Estimates from a network trained on simulations for materials that may not exist (not calculations)

K2NaNpS4 (P2/m) by ML-r2SCAN+rVV10 -> formation energy -1.54 eV atom⁻¹
AlIrGa (#62) by ML-r²SCAN -> rigidity modulus 57 GPa
Be2Sn2AsP3 (C2) by ML-r2SCANh -> high-frequency dielectric constant 9.7
K4MgNp3O12 (Im-3m) by ML-HSE -> estimated bandgap energy 3.55 eV
InAlP (In fraction 0.3125)/In₀.₁₈₇₅Al₀.₃₁₂₅Ga₀.₅As₀.₈₇₅Sb₀.₁₂₅ heterojunction on GaAs(001) by ML-HSE06+SOC (remark: this method failed a lab check) -> barrier height for holes going from In₀.₃₁₂₅Al₀.₆₈₇₅P to In₀.₁₈₇₅Al₀.₃₁₂₅Ga₀.₅As₀.₈₇₅Sb₀.₁₂₅ -0.96 eV
La2Sc6Ge3N12 (P2/c) by ML-G0W0 with spin-orbit coupling -> estimated bandgap energy 2.61 eV
silicon–Hf₀.₇Y₀.₃O₁.₈₅ interface by ML-r2SCAN with hybrid band edges (remark: a learned potential made the glass; this method failed a lab check) -> conduction band offset (Hf₀.₇Y₀.₃O₁.₈₅ relative to Si) 1.60 eV
amorphous Ge43Ga12Sb5S40 by ML-r2SCAN+D3 (remark: a learned potential made the glass) -> formation energy E_f -0.21 eV atom⁻¹
Sr3CuAl4 (Pmmn), (100) surface by ML-r²SCAN -> surface energy σ 0.76 J/m2
ZrNi (#63), (131) surface plane by ML-r²SCAN -> electron work function 3.81 eV
P4/mcc niobium tetratelluride (100) grown on P6₃/mmc chromium antimonide (101̄1) by ML-r2SCAN+rVV10 (remark: this method failed a lab check) -> work of separation per unit area 1.34 J/m2
Fe₆Si₂Ge₃Pd (#63) by ML-r²SCAN -> formation energy -0.09 eV atom⁻¹
R32 Ni3Se2(10-11) on I-42m Cu2HgSiTe4(001) by ML-r2SCAN+rVV10 with HSE06 band edges (remark: this method failed a lab check) -> ΦBn 0.31 eV
N2O3(SeO4)2 (C2/c), interstitial N by ML-r2SCAN with HSE06 band edges (remark: further charges may be stable) -> trap level Et − Ev (0/-) 3.00 eV
P4/mmm titanium aluminide (101)/R3̄m RbSmS₂ (101̄1), lattice match 2 by ML-r2SCAN+rVV10 with HSE06 band edges (remark: this method failed a lab check; 4f levels left out) -> ΦBn 0.42 eV
Tl3Os(SeO2)(CN)4·H2O (P-1), (001) surface, from the bulk band edges by ML-r2SCAN+rVV10 -> IP 5.40 eV